These notes report only estimates from a machine-learned model of what the named methods would give, not calculations or measurements. Some random noise has been added.

Property: relaxed work of separation; system: a film of Ag (111) on fluorite-type NiSi2 (111) with F at 0.86 monolayer coverage at the interface (remark: not checked against measurements); estimated DFT-r2SCAN value: about 0.16 J m-2.
This section concerns Ag (001)/ruthenium diboride-type RuB2 (110) with 1.4e15 atoms/cm² of Cl between film and substrate (remark: not checked against measurements), whose impurity-modified work of separation in estimated DFT-r2SCAN is about 1.72 J m-2.
In estimated r2SCAN+rVV10, the interfacial work of separation associated with rock salt-type HfC (001) coated with La (111), with 1.00 ML of P at the boundary (remark: this method has passed no lab check, and failed one on pairs that react) is 1.35 J m-2.
[estimated DFT-r2SCAN] The relaxed work of adhesion for a layer of CuPd (110) on a substrate of tugarinovite-type WO2 (100) with 6.3e14 F atoms per square centimetre sandwiched between them (remark: not checked against measurements) is 0.4 J m-2.
Estimated DFT-r2SCAN film-substrate work of separation (including relaxation, with the impurity remaining on the surface where it is more stable) for the CuPd (110)/Sr-terminated cubic perovskite-type SrVO3 (001) interface with 9.6e14 S atoms per square centimetre (remark: not checked against measurements): 0.9 J m-2.
Density functional theory with estimated DFT-r2SCAN puts the work of separation (relaxed separated slabs minus the joined interface, per unit area, with the impurity on its preferred side) for TiN (001) on α-MoB-type MoB (112) with S at an areal density of 5.2 nm^-2 between them (remark: not checked against measurements) at 0.1 J m-2.
Estimated r2SCAN+rVV10 work of separation (relaxed, with the impurity staying on whichever surface gives the lower energy) for Ag (001)/rutile-type SnO2 (110) with 4.7 atoms of F per square nanometre between film and substrate (remark: this method failed a lab check: a work of adhesion's change between two substrates): about 1.9 J m-2.
The estimated DFT-r2SCAN functional places the relaxed work of separation for Cu (001) bonded to aluminium diboride-type MgB2 (10-11) with 1.2e15 atoms/cm² of Zr in between (remark: not checked against measurements) at about 3.2 J m-2.
